Surrogate-model predictions

Crystal  Method  Work of separation [J/m²]
TiSi2(021) [Cmcm] covered by Lu(0001)  surrogate r2SCAN+rVV10  3.3
Pm-3m RuAl(110) on Pm-3m LaB6(111)  surrogate r2SCAN+rVV10  2.7
Ni3Si(100) covered by FePt(001)  surrogate r2SCAN+rVV10  4.6
Cu2CdSnS4(001) covered by Ag2ZnSnS4(001)  surrogate r2SCAN+rVV10  1